Learned estimates of DFT results for real and hypothetical materials (not first-principles results)

compound; theory; remark; conduction band offset E_c(Hg0.0625Cd0.9375Te) − E_c(MgTe) [eV]
magnesium telluride/Hg0.0625Cd0.9375Te heterojunction (substrate: CdTe(001)); ML-HSE06+SOC; this method failed a lab check; -1.12